Surrogate-model predictions

ML-estimated r²SCAN+rVV10 predicts that a trigonal discandium carbide (0001)/orthorhombic YGe (010) stack has a work of separation of 2.64 J/m².
ML-estimated r²SCAN+rVV10 predicts that P-3m1 CaCd2Sb2(0001) on R-3m RbHoS2(10-14) has a work of separation of 0.68 J/m².
ML-estimated r²SCAN+rVV10 predicts that a cubic aluminum phosphide (100)/scheelite-type CaZnF4 (001) stack has a work of separation of 1.78 J/m².
ML-estimated r²SCAN+rVV10 predicts that an orthorhombic Pd2B (010)/orthorhombic dicobalt silicide (100) stack has a work of separation of 4.18 J/m².
ML-estimated r²SCAN+rVV10 predicts that a cubic HfRu (110)/cubic rubidium hexachloroplumbate (110) stack (remark: this method failed a lab check: work of separation) has a work of separation of 2.22 J/m².
ML-estimated r²SCAN+rVV10 gives a fcc silver (110)/C15 MgCu2 (111) stack a work of separation of 2.41 J/m².
ML-estimated r²SCAN+rVV10 predicts that Pt(111) on AlF3(11−20) (rhombohedral trifluoride structure) (remark: this method failed a lab check: a work of adhesion's change between two substrates) has a work of separation of 0.32 J/m².
ML-estimated r²SCAN+rVV10 gives Fm-3m Co2MnSi(110) on Cmcm Nb2B3(010) a work of separation of 4.13 J/m².
ML-estimated r²SCAN+rVV10 gives a wurtz-stannite AgCd2GaS4 (100)/trigonal neodymium oxysulfide (0001) stack a work of separation of 0.65 J/m².
ML-estimated r²SCAN+rVV10 predicts that a monoclinic alumina (100)/cubic tin telluride (100) stack has a work of separation of 0.31 J/m².
ML-estimated r²SCAN+rVV10 predicts that a rhombohedral barium hexafluorotitanate (01-12)/cubic carbon (100) stack has a work of separation of 0.38 J/m².
ML-estimated r²SCAN+rVV10 gives a cubic aluminum phosphide (110)/layered antiperovskite Na4OI2 (001) stack a work of separation of 0.23 J/m².
ML-estimated r²SCAN+rVV10 predicts that a cubic calcium (100)/MoSi2-type TaNi2 (110) stack has a work of separation of 2.38 J/m².
ML-estimated r²SCAN+rVV10 gives a hexagonal Nb3S4 (11-20)/cubic CoGa (110) stack a work of separation of 1.2 J/m².
ML-estimated r²SCAN+rVV10 gives P63/mmc Zr3Al3C5(0001) on P-3m1 Ta2C(01-11) a work of separation of 2.9 J/m².
ML-estimated r²SCAN+rVV10 predicts that Pm-3m Ti3InN(100) on Pm-3m YB6(111) has a work of separation of 2.63 J/m².